AsO3Tl (No. 132)
functional: ML-r2SCAN+U
shear modulus: 13.3 GPa

Y2CaN (Cmmm), (100) surface
functional: ML-DFT (r2SCAN)
work function: 2.97 eV

RbLiTeO3·2H2O (P1)
functional: ML-DFT (r2SCAN)
mean electron mass: 1.45 m_e

Nb5B6(010)/Ca4As2O(001)
functional: ML-r2SCAN+rVV10
remark: this method failed a lab check
work of separation: 1.63 J/m²